Rough figures, taken from calculations and perturbed at random

We ran approximate HSE06 on a B-for-Si substitution paired with a C-on-Si antisite defect in 4H-SiC and found that its Eb for EF at the CBM (> 0 is attractive) is 0.18 eV.
When substitutional As paired with substitutional N in diamond (C) is calculated with approximate HSE06, the Eb for EF at midgap (> 0 is attractive) is -0.36 eV.
We ran approximate HSE06 on substitutional B paired with a Fe interstitial in Si and found that its Eb for B_Si^{-1} + Fe_i^{+1} + h⁺ -> (B_Si-Fe_i)^{+1} (> 0 is attractive) is 0.93 eV.
We ran approximate HSE06 on an O vacancy paired with an O vacancy in rutile TiO2 (remark: sensitive to the host's soft mode; v_O–v_O(+4) may not be converged) and found that its Eb for EF at midgap (> 0 is attractive) is 0.12 eV.
When a Li-for-Ga substitution paired with a Zr-for-Ga substitution in beta-Ga2O3 (#12) is calculated with approximate HSE06, the Eb for neutral defects (> 0 is attractive) is 3.5 eV.
We ran approximate HSE06 on a Na-for-Ca substitution paired with the F self-interstitial in fluorite CaF2 and found that its Eb for Na_Ca^{0} + F_i^{0} -> (Na_Ca-F_i)^{0} (> 0 is attractive) is 0.29 eV.
When Cl on O's site next to a vacancy of Al in alpha-Al2O3 (R-3c) is calculated with approximate HSE06 (remark: Cl_O–v_Al(+2) can rearrange into a lower defect; Cl_O–v_Al can rearrange into a lower defect; the host may rearrange around v_Al(+1); v_Al can rearrange into a lower defect), the Eb for Cl_O^{+1} + V_Al^{+1} -> (Cl_O-V_Al)^{+2} (> 0 is attractive) is 3.05 eV.
When Al on Zn's site next to Cu on Zn's site in wurtzite ZnO (P63mc) is calculated with approximate HSE06, the Eb for Al_Zn^{+1} + Cu_Zn^{0} -> (Al_Zn-Cu_Zn)^{+1} (> 0 is attractive) is 0.1 eV.
We ran approximate HSE06 on a Hf-for-Si substitution paired with a Si-on-N antisite defect in beta-Si3N4 (#176) (remark: Hf_Si–Si_N(+3) may not be converged) and found that its Eb for Hf_Si^{0} + Si_N^{+2} + h⁺ -> (Hf_Si-Si_N)^{+3} (> 0 is attractive) is 2.95 eV.
We ran approximate HSE06 on Li on Zn's site next to a vacancy of Zn in zinc-blende ZnSe (F-43m) (remark: Li_Zn–v_Zn can rearrange into a lower defect) and found that its Eb for Li_Zn^{-1} + V_Zn^{-1} -> (Li_Zn-V_Zn)^{-2} (> 0 is attractive) is 0.23 eV.
We ran approximate HSE06 on a Mg-for-Hf substitution paired with a H interstitial in monoclinic ordered Hf0.5Zr0.5O2 (#7) (ordered alloy) and found that its Eb for Mg_Hf^{-2} + H_i^{-1} -> (Mg_Hf-H_i)^{-3} (> 0 is attractive) is -0.08 eV.
When substitutional Bi paired with a H interstitial in Ge is calculated with approximate HSE06, the Eb for EF at the CBM (> 0 is attractive) is 1.24 eV.
When a H interstitial paired with the O self-interstitial in alpha-quartz SiO2 is calculated with approximate HSE06, the Eb for neutral defects (> 0 is attractive) is 3.14 eV.
When a Si-for-As substitution paired with a Zn-for-Ga substitution in GaAs is calculated with approximate HSE06, the Eb for Si_As^{-1} + Zn_Ga^{-1} -> (Si_As-Zn_Ga)^{-2} (> 0 is attractive) is -0.32 eV.
When a Cd-for-Ga substitution paired with a Zn-for-Ga substitution in GaP is calculated with approximate HSE06, the Eb for EF at midgap (> 0 is attractive) is -0.22 eV.
We ran approximate HSE06 on a F interstitial paired with a F interstitial in bixbyite In2O3 (#206) (remark: F_i–F_i can rearrange into a lower defect; F_i can rearrange into a lower defect) and found that its Eb for F_i^{-1} + F_i^{-1} -> (F_i-F_i)^{-2} (> 0 is attractive) is -0.21 eV.
We ran approximate HSE06 on a vacancy of As next to a vacancy of B in cubic BAs (F-43m) (remark: v_As–v_B can rearrange into a lower defect; v_As(+1) can rearrange into a lower defect) and found that its Eb for EF at the VBM (> 0 is attractive) is 2.08 eV.
When a Li-for-Al substitution paired with an O-for-N substitution in AlN is calculated with approximate HSE06, the Eb for Li_Al^{-1} + O_N^{+1} -> (Li_Al-O_N)^{0} (> 0 is attractive) is 1.36 eV.
We ran approximate HSE06 on an O-on-N antisite defect paired with a N vacancy in orthorhombic Si2N2O (#36) (remark: v_N(0) can rearrange into a lower defect; v_N can rearrange into a lower defect) and found that its Eb for neutral defects (> 0 is attractive) is 3.35 eV.
When a P-for-N substitution paired with a Be interstitial in GaN is calculated with approximate HSE06, the Eb for P_N^{0} + Be_i^{+2} -> (P_N-Be_i)^{+2} (> 0 is attractive) is 0.31 eV.
When a Hf vacancy paired with a H interstitial in monoclinic HfO2 is calculated with approximate HSE06 (remark: v_Hf(-4) may not be converged), the Eb for EF at midgap (> 0 is attractive) is 2.39 eV.
We ran approximate HSE06 on Mo on W's site next to N on Se's site in 2H-WSe2 (P63/mmc) and found that its Eb for neutral defects (> 0 is attractive) is -0.66 eV.
When Mg on Zr's site next to Sr on Zr's site in monoclinic ZrO2 (P21/c) is calculated with approximate HSE06 (remark: the host may rearrange around Mg_Zr–Sr_Zr(0); the host may rearrange around Sr_Zr(0)), the Eb for Mg_Zr^{0} + Sr_Zr^{0} -> (Mg_Zr-Sr_Zr)^{0} (> 0 is attractive) is 0.74 eV.
When a Ge-for-Y substitution paired with a Ge-for-Y substitution in cubic Y2O3 is calculated with approximate HSE06, the Eb for Fermi level at the host's own trapped hole's level (> 0 is attractive) is 0.41 eV.